CaAu4Ga2Al in R3m by ML-DFT (r2SCAN) -> free-carrier plasma frequency 5.88 eV